Machine-learning estimates for real and hypothetical materials (not calculations):

At the ML-r2SCAN level, Y4Ba4K8Se11TeI3Br (No. 11) shows a predicted bandgap energy of 2.03 eV. According to an ML model of a dielectric-dependent hybrid+SOC, SrZr0.25Sn0.75O3/KNbO3 on NdScO3(001) (remark: this method failed a lab check) has a valence band offset ΔE_v (positive if lower in the second layer) of -0.69 eV. At the ML-r2SCAN level, ruthenium dissolved at low concentration in Pt (platinum) (No. 225) shows a solution energy relative to the elemental solute of -0.08 eV. According to ML-DD-RSH-CAM, N on S's site in CdAlSbS (R3m) (remark: further charges may be stable) has an ε(0/−1) − E_v of 0.04 eV. According to ML-r2SCAN, the (1 0 1) facet of IrTi3O (No. 140) has a surface energy γ of 2.10 J/m2. According to ML-HSE06, NiRa3Sb2O9 (No. 194) has a high-frequency dielectric constant of 3.90. At the ML-r2SCAN level, KNb2Ge2AuO10 (P3) shows an effective mass of a hole (m*_h) of 9.4 m₀. At the ML-r2SCAN+rVV10 level, Tl2Se3 (thallium(III) selenide) (No. 15) shows an effective mass of a hole (m*_h) of 0.65 m₀.